Properties predicted by machine learning for possibly hypothetical materials

Compound; Method; Remark; Result
Nb₃Hf gate electrode on a-Al₂O₃; ML-DFT-r2SCAN; "a learned potential made the glass; this method failed a lab check"; effective work function (EWF) 3.78 eV
GaAs0.625Sb0.375/Hg0.5625Zn0.4375S0.9375Te0.0625 on Hg0.1875Cd0.8125S(110); ML-HSE06 + SOC; this method failed a lab check; valence-band edge of GaAs₀.₆₂₅Sb₀.₃₇₅ above that of Hg₀.₅₆₂₅Zn₀.₄₃₇₅S₀.₉₃₇₅Te₀.₀₆₂₅ 1.02 eV